Calculated results with some random noise added

At the approximate hybrid DFT (HSE06) level, Cl on the C site adjacent to N on the C site in 4H-carborundum (space group P63mc) (remark: Cl_C–N_C(+4) may not be converged) shows a binding energy (positive if they attract) (Cl_C(+3) + N_C(+1) → Cl_C–N_C(+4)) of -1.22 eV.

At the approximate hybrid DFT (HSE06) level, Hf on the Al site adjacent to N on the O site in alpha-aluminum(III) oxide shows a binding energy (positive if they attract) (between neutral defects) of 4.81 eV.